1. TlErS2(0001) on a Cu2GeTe3(010) substrate, lattice match 2: ML-r2SCAN+rVV10 (remark: this method failed a lab check) W_sep 0.2 J/m2
2. Sc in the Pd matrix (T = 400 K): ML-DFT (r2SCAN) free energy of grain boundary segregation -0.1 eV
3. SrCa2Ge3O9 in P-1: ML-DFT (r2SCAN) effective hole mass 7 m_0
4. Ga4GeO8 in C2/m, monoclinic, substitutional N impurity at the O site: ML-r2SCAN with HSE06 band edges (remark: further charges may be stable) (0/-) CTL above the VBM 2.4 eV
5. interface of Al0.125Ga0.875Sb with AlAs0.625Sb0.375, strained to GaSb (110): ML-HSE06+SOC (remark: this method failed a lab check) conduction band discontinuity ΔEc (positive if higher in AlAs0.625Sb0.375) 0.0 eV
6. BaSc4O6(1 0 0) slab in Cmcm, orthorhombic: ML-DFT (r2SCAN) surface energy 1.0 J/m2
7. Sc2HfS4 in Cmmm, orthorhombic: ML-DFT (r2SCAN) ΔEf -2.0 eV per atom
8. interface of K0.5Na0.5TaO3 with Sr0.5Ca0.5Sn0.25Ti0.75O3, strained to BaSn0.25Ti0.75O3 (001): an ML model of a dielectric-dependent hybrid+SOC (remark: this method failed a lab check) conduction band discontinuity ΔEc (positive if higher in Sr0.5Ca0.5Sn0.25Ti0.75O3) 0.1 eV
9. Mg2Cu3O5F3 in Imma, orthorhombic: ML-hybrid DFT (HSE06) estimated energy band gap 2.1 eV
10. Pm-3m TbHg(110) on I4122 CdAs2(110): ML-r2SCAN+rVV10 (remark: this method failed a lab check) W_sep 1.8 J/m2
11. MgNi4O5 in Immm, orthorhombic: ML-r2SCAN+U (remark: without LO-TO splitting) ω_max(Γ) 549 cm-1
12. Cd3(AsO4)2(1 0 -4) slab in P2_1/c, monoclinic, from the bulk band edges: ML-r2SCAN+U ionisation energy 7.7 eV